Machine-learning estimates, not calculations

hexagonal boron nitride, vanadium at an interstitial site paired with a silicon substitutional on boron / ML-predicted HSE06 (remark: shallow levels aren't counted) / transition level above valence band (+3/+2) 1.21 eV
polar orthorhombic hafnium oxide, palladium diffusing interstitially, q=0 / ML-HSE06 / migration barrier 1.15 eV
2H-tungsten disulfide [P6_3/mmc, no. 194], tellurium–strontium defect pair (Te(S)–Sr(W)) / surrogate HSE06 / binding energy (positive if they attract) (Sr_W(-1) + Te_S(0) → Sr_W–Te_S(-1)) 0.29 eV
rutile tin dioxide, bromine diffusing interstitially, q=+1 / ML-r²SCAN / migration barrier 0.51 eV
ZnSe [F-43m], Al migration by the interstitial mechanism, zinc-blende, charge -1 / ML-predicted r²SCAN / migration barrier 0.96 eV
gallium arsenide, zinc–fluorine defect pair (Zn(Ga)–F(As)) / ML-HSE06 / binding energy (positive if they attract) (Fermi level at the valence band's top) 1.11 eV
alpha-quartz SiO2 [P3221], B on Si's site next to Ca on Si's site / ML-estimated HSE06 (remark: shallow levels aren't counted) / transition level above valence band (0/-1) 2.61 eV
BAs [F-43m], Si migration by the interstitial mechanism, zinc-blende, charge +2 / estimated r²SCAN / migration barrier 1.43 eV